# A fitted model's guesses for real and hypothetical materials

We ran ML-r²SCAN on a neutral O-site vacancy in zincblende cadmium monoxide (O-rich limit) and found that its formation enthalpy is 2.3 eV. We ran ML-HSE06 on an O self-interstitial in HgBaO$_{2}$ in Pna2$_{1}$, no. 33 (remark: further charges may be stable) and found that its (+/0) level relative to the valence band maximum is 0.6 eV. When the Ni(111)/orthorhombic perovskite-structured NaTaO$_{3}$(001) interface is calculated with ML-r2SCAN+rVV10 with HSE06 band edges, the Schottky barrier height for electrons is 0.4 eV. We ran ML-r2SCAN with HSE06 band edges on Co2P on AlGaN2(10-10) (remark: this method failed a lab check) and found that its Schottky barrier height for electrons is 1.8 eV. We ran ML-HSE06 on interstitial Cu in Sr4RhTaO8 in Cmmm (remark: further charges may be stable) and found that its (+/0) level relative to the valence band maximum is 2.6 eV. We ran ML-r2SCAN+rVV10 with HSE06 band edges on ZrTe(11$\bar{2}$0) [P$\bar{6}$m2] deposited on Cu$_{3}$TaTe$_{4}$(100) [P$\bar{4}$3m] (remark: this method failed a lab check) and found that its Schottky barrier height for electrons is 0.6 eV. We ran ML-r2SCAN+rVV10 on the WTe$_{2}$ bilayer (remark: this method failed a lab check) and found that its ideal work of separation is 0.34 J/m^2. When a-(B$_{2}$O$_{3}$)$_{0.65}$(Nb$_{2}$O$_{5}$)$_{0.2}$(Y$_{2}$O$_{3}$)$_{0.15}$ is calculated with ML-r2SCAN+rVV10 (remark: a learned potential made the glass), the formation energy per atom (E$_{form}$) is -2.8 eV/atom.